Surrogate-model predictions

Crystal  Symmetry  System  Functional  Migration barrier [eV]
GaN  P63mc  Re migration by the interstitial mechanism, wurtzite, charge +2  ML-predicted r2SCAN  1.84
orthorhombic Si2N2O  -  P(i) migration, net charge +5  ML-r2SCAN  2.18